Approximate values from a learned model for known or invented materials (not first-principles results).

When amorphous Ca85Al15 oxide is calculated with ML-r²SCAN with HSE06's shift (remark: a learned potential made the glass; this method failed a lab check), the predicted Tauc optical gap is 4.58 eV.